Every entry in this file is a machine-learned estimate of what the listed functional would return, not a calculated or measured result. Some random noise has been added.

For the binding energy (energy cost of separating the pair) for neutral defects of Fe on Hf's site next to interstitial Mn in HfZrO4 (Pc, an ordered alloy), surrogate HSE06 yields about 6.6 eV.
Note that the surrogate HSE06 binding energy (positive if they attract) (between neutral defects) for the (Zn_i–N_O) defect complex in A-La2O3 is about 4.2 eV.
According to surrogate HSE06, the total binding energy for a dopant-vacancy complex of composition NGa2V in diamond-cubic germanium (Fd-3m) (remark: all defects neutral) equals 2.94 eV.
The value we adopt for the surrogate HSE06 pair binding strength (energy by which the neutral pair lies below its separate neutral constituents) of the nearest-neighbour pair of tellurium substituting for Se and the tantalum adatom in 1L MoSe2 is 0.2 eV.
Entry for an extra vanadium atom between lattice sites located at the Si(110)/YPt2 boundary (remark: an idealized interface): surrogate r²SCAN dopant segregation energy (positive if the dopant prefers the semiconductor interior to every interface site) = -1.8 eV.
System: Sr-terminated SrHfO3(101) covered first with 0.33 ML of fluorine and then with Mo(110) (remark: not checked against measurements); functional: surrogate r²SCAN; interfacial work of separation: 0.7 J m-2.
At the surrogate r²SCAN level, the segregation energy (dopant energy at the best interface site minus that inside the semiconductor) for substitutional gallium at the interface that Ge(100) forms with ZrGe (remark: an idealized interface) is -0.3 eV.
